Estimated by a model fitted to DFT

1. hexagonal cadmium (0001)/hexagonal Pt2B (10-10) junction: estimated r2SCAN+rVV10 work of separation per unit area 2.06 J/m²
2. Fm-3m Pt(100) on I-4 Cu2ZnSnS4(001): estimated r2SCAN+rVV10 (remark: this method failed a lab check: work of separation) work of separation per unit area 2.24 J/m²
3. Fm-3m CaS(100) on P-43m Cu3VSe4(100): estimated r2SCAN+rVV10 work of separation per unit area 0.84 J/m²
4. orthorhombic ZrPtGe (100)/cubic germanium (100) junction: estimated r2SCAN+rVV10 (remark: this method failed a lab check: work of separation) work of separation per unit area 3.38 J/m²
5. cubic gold (111)/tetragonal copper gallium diselenide (103) junction: estimated r2SCAN+rVV10 (remark: this method failed a lab check: work of separation) work of separation per unit area 1.01 J/m²
6. P-6m2 MoC(11-20) on Pm-3m LuPd(100): estimated r2SCAN+rVV10 work of separation per unit area 3.6 J/m²
7. hexagonal ZrNi3 (0001)/cubic YNiSb (100) junction: estimated r2SCAN+rVV10 (remark: this method failed a lab check: work of separation) work of separation per unit area 2.64 J/m²
8. cubic rubidium oxide (111)/rhombohedral KErS2 (0001) junction: estimated r2SCAN+rVV10 work of separation per unit area 0.59 J/m²
9. cerium (111) bonded to rutile-type germanium dioxide (110): estimated r2SCAN+rVV10 (remark: this method failed a lab check: a work of adhesion's change between two substrates) interface separation energy 2.59 J/m²
10. tetragonal ruthenium dioxide (110)/monoclinic zirconium triselenide (001) junction: estimated r2SCAN+rVV10 (remark: this method failed a lab check: work of separation) work of separation per unit area 0.42 J/m²
11. P63/mmc Tl(0001) on Pnnm Zr2Se(010): estimated r2SCAN+rVV10 work of separation per unit area 1.68 J/m²
12. I4/mcm Hf2Si(101) on Pnma NiGe(101): estimated r2SCAN+rVV10 work of separation per unit area 3.79 J/m²
13. trigonal ditantalum nitride (10-10)/orthorhombic tantalum(V) nitride (001) junction: estimated r2SCAN+rVV10 (remark: this method failed a lab check: work of separation) work of separation per unit area 3.85 J/m²
14. hexagonal tantalum disulfide (0001)/cubic zinc selenide (100) junction: estimated r2SCAN+rVV10 (remark: this method failed a lab check: work of separation) work of separation per unit area 0.42 J/m²
15. rhombohedral Bi3Se4 (0001)/rhombohedral titanium(III) oxide (0001) junction: estimated r2SCAN+rVV10 work of separation per unit area 1.52 J/m²
16. cubic gallium arsenide (100)/tetragonal zinc aluminum selenide (100) junction: estimated r2SCAN+rVV10 work of separation per unit area 1.25 J/m²